Properties predicted by machine learning for known or invented materials (not calculations):

compound; symmetry; system; method; remark; result
HfAsSe; P4/nmm; -; ML-r²SCAN+rVV10; -; estimated band gap Eg 0.00 eV
GdYO3; Ibca; (111) surface; ML-DFT (r2SCAN); -; surface energy σ 1.05 J/m2
Li2CO3; C2/c; C and Li on each other's sites, charge: 0; ML-DFT (r2SCAN); -; energy cost of swapping two nearby atoms 4.56 eV
InScN2; Pmc21; (100) surface; ML-DFT (r2SCAN); -; surface energy σ 1.54 J/m2
Hf (10-10)–ML ZrS₂ interface; -; -; ML-r²SCAN+rVV10; -; unrelaxed work of adhesion 3.34 J/m2
Cs₃AuTe; P2₁/m; Ho_{Au}; ML-hybrid DFT (HSE06); "further charges may be stable; 4f levels left out"; acceptor ionization energy (-/0) 2.14 eV
MAX-phase Ti₂AlN (0001) grown on cubic antiperovskite Ca₃PN (110); -; -; ML-r²SCAN+rVV10; this method failed a lab check; work of separation W_sep 1.21 J/m2
amorphous Nb₇Si₄₂Ta₅₁; -; -; ML-DFT (r2SCAN); "a learned potential made the glass; the modulus is about 15% above a fully relaxed glass's"; Young's modulus (Y) 200 GPa